compound & symmetry & system & theory & remark & result \\
\hline
SrThP$_{2}$ & I4$_{1}$/amd, #141 & Li$_{Sr}$, at the allowed chemical potentials that minimize its formation energy & ML-r2SCAN+rVV10 with HSE06 band edges & further charges may be stable & formation energy (E$_{F}$ = E$_{g}$/2) 1.43 eV \\
KLi$_{2}$ScSe$_{4}$ & Ama2, #40 & K$_{Li}$, at the allowed chemical potentials that minimize its formation energy & ML-r2SCAN+rVV10 with HSE06 band edges & further charges may be stable & formation energy (E$_{F}$ = E$_{g}$/2) 0.87 eV \\
BaSrPt$_{2}$W$_{2}$O$_{12}$ & P312, #149 & Fe$_{Pt}$, at the allowed chemical potentials that minimize its formation energy & ML-r2SCAN with HSE06 band edges & further charges may be stable & formation energy (E$_{F}$ = E$_{g}$/2) 0.59 eV \\
ordered Hg$_{0.5}$Zn$_{0.5}$Br$_{2}$ & I$\bar{4}$, #82 & S$_{Br}$ & an ML model of the study of a defect (r2SCAN+rVV10, against HSE06's band edges) & further charges may be stable & defect formation energy for a midgap Fermi level, minimized over the allowed atomic chemical potentials 1.44 eV \\
RaV$_{2}$O$_{6}$ & Pnma, #62 & Ra$_{i}$, at the allowed chemical potentials that minimize its formation energy & ML-r2SCAN with HSE06 band edges & further charges may be stable & formation energy (E$_{F}$ = E$_{g}$/2) 3.64 eV \\
GaAl3N4 & Cm & C on N's site, in the growth that favours it most & ML-r2SCAN with HSE06 band edges & further charges may be stable & formation energy (E$_{F}$ = E$_{g}$/2) 2.43 eV \\
CaAgAlTe3 & P21/m & Sr on Ag's site, in the growth that favours it most & ML-r2SCAN+rVV10 with HSE06 band edges & further charges may be stable & formation energy (E$_{F}$ = E$_{g}$/2) 2.46 eV \\
As$_{2}$O$_{2}$Se & R$\bar{3}$m, #166 & H$_{i}$ & an ML model of the study of a defect (r2SCAN+rVV10, against HSE06's band edges) & further charges may be stable & defect formation energy for a midgap Fermi level, minimized over the allowed atomic chemical potentials 1.12 eV \\
Ga$_{5}$As$_{3}$S$_{3}$ & Pmm2, #25 & Al$_{i}$, at the allowed chemical potentials that minimize its formation energy & ML-r2SCAN with HSE06 band edges & further charges may be stable & formation energy (E$_{F}$ = E$_{g}$/2) 2.43 eV \\
ZnBeS$_{2}$ & Pmc2$_{1}$, #26 & F$_{S}$ & an ML model of the study of a defect (r2SCAN, against HSE06's band edges, with one trapped carrier's self-interaction removed) & further charges may be stable & defect formation energy for a midgap Fermi level, minimized over the allowed atomic chemical potentials 1.68 eV \\
Y5ScN6 & C2/m & Zr on Sc's site, in the growth that favours it most & ML-r2SCAN with HSE06 band edges & further charges may be stable & formation energy (E$_{F}$ = E$_{g}$/2) -1.22 eV \\
AuCu$_{2}$TaTe$_{2}$Se$_{2}$ & Cmm2, #35 & H$_{i}$ & an ML model of the study of a defect (r2SCAN, against HSE06's band edges) & further charges may be stable & defect formation energy for a midgap Fermi level, minimized over the allowed atomic chemical potentials 1.82 eV \\
Ba2ZnMoO6 & Fm-3m & interstitial Cl, in the growth that favours it most & ML-r2SCAN with HSE06 band edges & further charges may be stable & formation energy (E$_{F}$ = E$_{g}$/2) 5.63 eV \\
Cs$_{2}$LiAl$_{3}$F$_{12}$ & R$\bar{3}$m, #166 & Fe$_{i}$, at the allowed chemical potentials that minimize its formation energy & ML-r2SCAN with HSE06 band edges & further charges may be stable & formation energy (E$_{F}$ = E$_{g}$/2) 2.01 eV \\
GeP & C2/m, #12 & H$_{i}$ & an ML model of the study of a defect (r2SCAN+rVV10, against HSE06's band edges) & further charges may be stable & defect formation energy for a midgap Fermi level, minimized over the allowed atomic chemical potentials 1.54 eV \\
Ge4SeS3 & P-1 & P on S's site, in the growth that favours it most & ML-r2SCAN+rVV10 with HSE06 band edges & further charges may be stable & formation energy (E$_{F}$ = E$_{g}$/2) 0.49 eV \\
NZP-type SrZr$_{4}$(PO$_{4}$)$_{6}$ & - & Gd$_{Zr}$, at the allowed chemical potentials that minimize its formation energy & ML-r2SCAN with HSE06 band edges & further charges may be stable & formation energy (E$_{F}$ = E$_{g}$/2) -0.11 eV \\
Ba3Ge2O7 & Fmm2 & Ba vacancy, in the growth that favours it most & ML-r2SCAN with HSE06 band edges & further charges may be stable & formation energy (E$_{F}$ = E$_{g}$/2) 1.75 eV \\
Ba$_{2}$ZrTiO$_{6}$ & Fm$\bar{3}$m, #225 & Na$_{Ba}$, at the allowed chemical potentials that minimize its formation energy & ML-r2SCAN with HSE06 band edges & further charges may be stable & formation energy (E$_{F}$ = E$_{g}$/2) 0.36 eV \\
GeSe$_{2}$ & I$\bar{4}$2d, #122 & Se$_{i}$, at the allowed chemical potentials that minimize its formation energy & ML-r2SCAN with HSE06 band edges & further charges may be stable & formation energy (E$_{F}$ = E$_{g}$/2) 1.09 eV \\
ScTaO$_{4}$ & Pnc2, #30 & Cl$_{O}$, at the allowed chemical potentials that minimize its formation energy & ML-r2SCAN with HSE06 band edges & further charges may be stable & formation energy (E$_{F}$ = E$_{g}$/2) 0.53 eV \\
AlCuSb$_{2}$S$_{4}$ & I$\bar{4}$2m, #121 & Pt$_{Cu}$, at the allowed chemical potentials that minimize its formation energy & ML-r2SCAN with HSE06 band edges & further charges may be stable & formation energy (E$_{F}$ = E$_{g}$/2) 1.51 eV \\
Sc$_{4}$C$_{3}$ & I$\bar{4}$3d, #220 & Nd$_{Sc}$, at the allowed chemical potentials that minimize its formation energy & ML-r2SCAN with HSE06 band edges & further charges may be stable & formation energy (E$_{F}$ = E$_{g}$/2) 1.08 eV \\
Al$_{2}$Si$_{2}$O$_{7}$ & P$\bar{1}$, #2 & F$_{O}$ & an ML model of the study of a defect (r2SCAN, against HSE06's band edges) & further charges may be stable & defect formation energy for a midgap Fermi level, minimized over the allowed atomic chemical potentials 0.61 eV \\
Ge3Si13 & P1 & C on Ge's site, in the growth that favours it most & ML-r2SCAN with HSE06 band edges & further charges may be stable & formation energy (E$_{F}$ = E$_{g}$/2) 2.12 eV \\
Sr2Al6O11 & Pnnm & Si on Al's site, in the growth that favours it most & ML-r2SCAN with HSE06 band edges & further charges may be stable & formation energy (E$_{F}$ = E$_{g}$/2) -0.65 eV \\
Ge & Fd$\bar{3}$m, #227 & Hf$_{Ge}$ & an ML model of the study of a defect (r2SCAN, against HSE06's band edges) & further charges may be stable & defect formation energy for a midgap Fermi level, minimized over the allowed atomic chemical potentials 3.24 eV \\
Na$_{3}$Sc$_{3}$PuS$_{8}$ & R$\bar{3}$m, #166 & Pu$_{Sc}$, at the allowed chemical potentials that minimize its formation energy & ML-r2SCAN+rVV10 with HSE06 band edges & further charges may be stable & formation energy (E$_{F}$ = E$_{g}$/2) 0.08 eV \\
La$_{4}$Zr$_{3}$O$_{12}$ & P1, #1 & F$_{O}$, at the allowed chemical potentials that minimize its formation energy & ML-r2SCAN with HSE06 band edges & further charges may be stable & formation energy (E$_{F}$ = E$_{g}$/2) -1.41 eV \\
CdP2 & Pna21 & Se on P's site, in the growth that favours it most & ML-r2SCAN with HSE06 band edges & further charges may be stable & formation energy (E$_{F}$ = E$_{g}$/2) 1.34 eV \\
Li$_{6}$Ho(BO$_{3}$)$_{3}$ & P2$_{1}$/c, #14 & Mg$_{Li}$, at the allowed chemical potentials that minimize its formation energy & ML-r2SCAN with HSE06 band edges & further charges may be stable & formation energy (E$_{F}$ = E$_{g}$/2) -0.07 eV \\
LaTiSbO$_{6}$ & P$\bar{1}$, #2 & O$_{i}$, at the allowed chemical potentials that minimize its formation energy & ML-r2SCAN with HSE06 band edges & further charges may be stable & formation energy (E$_{F}$ = E$_{g}$/2) 2.35 eV \\